Learned estimates of DFT results

We ran ML-r2SCAN+rVV10 on a-Si₀.₅₉K₀.₄₁OxNy (N/(N+O) = 0.12) (remark: a learned potential made the glass) and found that its formation energy per atom is -2.55 eV per atom.
When a-As₄₁S₁₅Se₁₈Te₂₆ is calculated with ML-r2SCAN+rVV10 (remark: a learned potential made the glass), the formation energy per atom is 0.03 eV per atom.
When a-C₂₄H₁₄Hf₅₆N₆ (density 2.494 g/cm³) is calculated with ML-r2SCAN+rVV10 (remark: a learned potential made the glass), the formation energy per atom is -0.55 eV per atom.
We ran ML-r2SCAN+rVV10 on a-C₀.₄₄H₀.₃₃B₀.₂₃ (density 2.208 g/cm³) (remark: a learned potential made the glass) and found that its formation energy per atom is 0.28 eV per atom.
When a-Sb₃₄Se₆₆ is calculated with ML-r2SCAN+rVV10 (remark: a learned potential made the glass), the formation energy per atom is -0.14 eV per atom.
We ran ML-r2SCAN+rVV10 on a-Si₀.₈₄K₀.₁₁Zr₀.₀₅O₁.₈₃₅ (remark: a learned potential made the glass) and found that its formation energy per atom is -2.98 eV per atom.
We ran ML-r2SCAN+rVV10 on a-In₁₂S₁₅Sb₂₅Te₄₈ (remark: a learned potential made the glass) and found that its formation energy per atom is -0.15 eV per atom.
When a-B₂O₃-SiO₂-TiO₂-K₂O (32.6 mol% B₂O₃, 22.2 mol% TiO₂ and 6.2 mol% K₂O, balance SiO₂) is calculated with ML-r2SCAN+rVV10 (remark: a learned potential made the glass), the formation energy per atom is -2.79 eV per atom.
We ran ML-r2SCAN+rVV10 on amorphous Hf79La16Si5 oxide (remark: a learned potential made the glass) and found that its formation energy per atom is -3.72 eV per atom.
We ran ML-DFT-r2SCAN on amorphous Zr74N26 (remark: a learned potential made the glass) and found that its formation energy per atom is -0.81 eV per atom.
We ran ML-DFT-r2SCAN on Co₆₁Cr₂₇Hf₁₂ metallic glass (remark: a learned potential made the glass) and found that its formation energy per atom is 0.15 eV per atom.
When amorphous Lu91Hf9 oxide is calculated with ML-r2SCAN+rVV10 (remark: a learned potential made the glass), the formation energy per atom is -3.69 eV per atom.